These calculated values have been blurred a little, so none is exact.

For a pair made of substitutional Al on the Hf site and the F interstitial in baddeleyite-type HfO2 (remark: Al_Hf–F_i(0) can rearrange into a lower defect; Al_Hf–F_i can rearrange into a lower defect; the host may rearrange around F_i(0); F_i can rearrange into a lower defect), the approximate HSE06 Eb for neutral defects (positive = bound) is 1.80 eV.
For the (0/-) charge transition level below the CBM for a pair made of substitutional C on the N site and substitutional Fe on the Ga site in wurtzite GaN, the approximate HSE06 value is 1.4 eV.
Approximate HSE06 | a pair made of substitutional La on the Hf site and substitutional Sr on the Hf site in HfZrO4 (Pc, monoclinic, modeled as an ordered alloy) | Eb for Fermi energy at the conduction band edge (positive = bound) | -0.25 eV
Question: For a pair made of substitutional Zr on the Al site and an Al vacancy in wurtzite AlN (P6_3mc, hexagonal) (remark: v_Al can rearrange into a lower defect), what is the Eb for neutral defects (positive = bound) in approximate HSE06? Answer: 4.13 eV.
